# Properties predicted by machine learning (not first-principles results)

* Ge<sub>2</sub>SSe [P2<sub>1</sub>/m, No. 11], interstitial Au atom (Au<sub>i</sub>), in the growth limit that most favours this defect: ML-r2SCAN+rVV10 with HSE06 band edges (remark: further charges may be stable) formation energy with the Fermi level at midgap 1.61 eV